Surrogate-model predictions for possibly hypothetical materials (not simulated directly).

orthorhombic indium(III) phosphate [Cmcm, orthorhombic] | ML-r2SCAN+rVV10 | shear elastic modulus: 56 GPa
interface of In0.4375Ga0.5625As0.5625P0.4375 with Cd0.9375Mg0.0625S0.9375Te0.0625 on InP(001) | ML-HSE06+SOC (remark: this method failed a lab check) | conduction band offset ΔEc (positive if lower in In0.4375Ga0.5625As0.5625P0.4375): -0.09 eV
orthorhombic InBr(110) deposited on trigonal La2O3(01-11), lattice match 2 | ML-r2SCAN+rVV10 with HSE06 band edges | valence band offset ΔEv (positive if lower in La2O3): 2.19 eV
interface of HgxMg1−xSe (x = 0.5) with Zn0.125Cd0.25Mg0.625Te on Zn0.4375Cd0.5625Te(110) | ML-HSE06+SOC (remark: this method failed a lab check) | valence band offset ΔEv (positive if lower in Zn0.125Cd0.25Mg0.625Te): -0.28 eV
tetragonal Ba2BiO3F [P4/nmm, tetragonal] | ML-r2SCAN meta-GGA | estimated energy gap: 1.04 eV
orthorhombic BaCu2S2(100) on top of tetragonal CuGaS2(101) | ML-r2SCAN+rVV10 (remark: this method failed a lab check) | work of separation (WoS): 1.18 J/m²
CaSnO3/SrSnO3 on SrTiO3(001) | an ML model of a dielectric-dependent hybrid+SOC (remark: this method failed a lab check) | conduction band offset ΔEc (positive if lower in CaSnO3): -0.43 eV
MgMnN2 [P1] | ML-r2SCAN meta-GGA | bulk resistivity at room temperature: 106 micro-ohm cm